Machine-learning estimates, not calculations

Task: estimate the ML-predicted r2SCAN+rVV10 result for TaIr₃ (100) (Pm3̄m) grown on YOF (0001) (R3̄m) (remark: this method failed a lab check: work of separation).
Answer: ideal work of separation (W_sep) 0.74 J m-2

Task: estimate the ML-predicted r2SCAN+rVV10 result for TiN (001)/N-terminated Ti₃AlN (111) (remark: this method has passed no lab check, and failed one on pairs that react).
Answer: separation work 2.14 J m-2

Q: What does ML-predicted r2SCAN+rVV10 give for PdTe (101̄1) (P6₃/mmc) grown on TiRe (110) (Pm3̄m)?
A: The ideal work of separation (W_sep) is 3.07 J m-2.

Q: What does ML-predicted r2SCAN+rVV10 give for Pd (001)/CoSi₂ (110) (remark: this method has passed no lab check, and failed one on pairs that react)?
A: The separation work is 4.22 J m-2.

Task: estimate the ML-predicted r2SCAN+rVV10 result for Ni (111)/Ta₂C (011̄1) (remark: this method has passed no lab check, and failed one on pairs that react).
Answer: separation work 4.27 J m-2

Q: What does ML-predicted r2SCAN+rVV10 give for UO₃ (110) (Pm3̄m) grown on SnF₄ (001) (I4/mmm)?
A: The ideal work of separation (W_sep) is 0.27 J m-2.

Q: What does ML-predicted r2SCAN+rVV10 give for TaN (100) (Fm3̄m) grown on PtSb (101̄0) (P6₃/mmc)?
A: The ideal work of separation (W_sep) is 1.33 J m-2.

Task: estimate the ML-predicted r2SCAN+rVV10 result for Pt(001) on Ta2O5(100) (B-type pentoxide structure) (remark: this method failed a lab check: a work of adhesion's change between two substrates).
Answer: separation work 1.18 J m-2

Q: What does ML-predicted r2SCAN+rVV10 give for Fm-3m PaAs(100) on Fm-3m Ag(111)?
A: The ideal work of separation (W_sep) is 1.66 J m-2.

Task: estimate the ML-predicted r2SCAN+rVV10 result for Pm-3n Mo3Ge(100) on I-42m Zr3GeO8(001) (remark: this method failed a lab check: work of separation).
Answer: ideal work of separation (W_sep) 2.43 J m-2

Task: estimate the ML-predicted r2SCAN+rVV10 result for Nb (110) (Im3̄m) grown on GeTe (111) (Fm3̄m) (remark: this method failed a lab check: work of separation).
Answer: ideal work of separation (W_sep) 2.73 J m-2

Task: estimate the ML-predicted r2SCAN+rVV10 result for Cmcm BaPd(010) on Pm-3m Sr3BiN(110) (remark: this method failed a lab check: work of separation).
Answer: ideal work of separation (W_sep) 0.65 J m-2

Task: estimate the ML-predicted r2SCAN+rVV10 result for R-3m Tl2O(0001) on P63/mmc LaSeF(10-10).
Answer: ideal work of separation (W_sep) 0.28 J m-2

Task: estimate the ML-predicted r2SCAN+rVV10 result for BN (0001) (P6₃/mmc) grown on RbLaSe₂ (0001) (R3̄m).
Answer: ideal work of separation (W_sep) 0.22 J m-2

Task: estimate the ML-predicted r2SCAN+rVV10 result for Ru (0001) (P6₃/mmc) grown on Hf₂Si (211) (I4/mcm).
Answer: ideal work of separation (W_sep) 4.8 J m-2

Task: estimate the ML-predicted r2SCAN+rVV10 result for TaN (101̄1) (P6̄m2) grown on NbAu₂ (101̄0) (P6/mmm).
Answer: ideal work of separation (W_sep) 4.63 J m-2

Q: What does ML-predicted r2SCAN+rVV10 give for LiPd (101̄1) (P6̄m2) grown on Cu₂SnTe₃ (121) (Imm2)?
A: The ideal work of separation (W_sep) is 1.97 J m-2.

Task: estimate the ML-predicted r2SCAN+rVV10 result for NbSe₂ (0001) (P6₃/mmc) grown on Li₂PdO₂ (011) (Immm) (remark: this method failed a lab check: work of separation).
Answer: ideal work of separation (W_sep) 0.52 J m-2

Q: What does ML-predicted r2SCAN+rVV10 give for Sc (0001)/ReO₃ (110) (remark: this method has passed no lab check, and failed one on pairs that react)?
A: The separation work is 4.08 J m-2.

Task: estimate the ML-predicted r2SCAN+rVV10 result for P4/mmm CoPt(001) on Fd-3m Bi2Ir2O7(100).
Answer: ideal work of separation (W_sep) 2.18 J m-2

Task: estimate the ML-predicted r2SCAN+rVV10 result for RbTbSe₂ (101̄4) (R3̄m) grown on BaTiO₃ (210) (P4mm).
Answer: ideal work of separation (W_sep) 1.21 J m-2

Task: estimate the ML-predicted r2SCAN+rVV10 result for Pb (110) (Fm3̄m) grown on TiW (100) (Fd3̄m) [bcc (100)].
Answer: ideal work of separation (W_sep) 2.44 J m-2

Q: What does ML-predicted r2SCAN+rVV10 give for VP (101̄0) (P6₃/mmc) grown on TiTc (110) (Pm3̄m)?
A: The ideal work of separation (W_sep) is 4.04 J m-2.

Q: What does ML-predicted r2SCAN+rVV10 give for AlTaO₄ (010) (Pbcn) grown on Ga₂O₃ (0001) (R3̄c)?
A: The ideal work of separation (W_sep) is 1.72 J m-2.